compound & symmetry & functional & remark & highest optical phonon frequency at Γ [cm^-1] \\
\hline
trigonal LaYGa$_{2}$O$_{6}$ & P31m, no. 157 & ML-HSE06 hybrid DFT & without LO-TO splitting & 688 \\
monoclinic Ba$_{2}$Ta$_{6}$O$_{15}$(TeO$_{3}$)$_{2}$ & C2/m, no. 12 & ML-r2SCAN meta-GGA & without LO-TO splitting & 968 \\